These notes report only estimates from a machine-learned model of what the named methods would give, not calculations or measurements. Some random noise has been added.

Our ML-predicted DFT (r2SCAN) estimate of the relaxed work of separation (impurity left on the energetically preferred surface) for Ru(0001) in contact with Pd₂Si(112̄1) across an interface containing an amount of silicon equivalent to 0.62 ML (remark: not checked against measurements) is about 2.5 J/m2.
System: the Au(111)/baddeleyite-structured HfO₂(1̄11) boundary decorated with carbon at 1/3 monolayer coverage (remark: this method failed a lab check: a work of adhesion's change between two substrates); functional: ML-predicted r²SCAN+rVV10; relaxed adhesion energy (work per area to split the interface, minimized over which surface keeps the impurity): 0.3 J/m2.
The ML-predicted DFT (r2SCAN) result for the relaxed separation work of the Ni(001)/zinc blende-structured SiC(110) interface with titanium at 1/2 monolayer coverage (remark: not checked against measurements) is 3.43 J/m2.
For the Au(111)/TaSi₂(101̄1) stack with chlorine at an areal density of 5.4 nm^-2 between the layers (remark: not checked against measurements), we find the ML-predicted DFT (r2SCAN) work of separation (relaxed, with the impurity staying on whichever surface gives the lower energy) to be 0.1 J/m2.
For a system consisting of an overlayer of Zr(0001) on TiSi(110) with 5.4e14 chlorine atoms per square centimetre at the buried interface (remark: this method has passed no lab check, and failed one on pairs that react), the ML-predicted r²SCAN+rVV10 impurity-modified work of separation is 1.3 J/m2.
What does ML-predicted DFT (r2SCAN) give for the work of separation of Sn(100) bonded to Li₂O(111) with oxygen at 12.8 atoms per nm² in between (remark: not checked against measurements)? 0.1 J/m2.
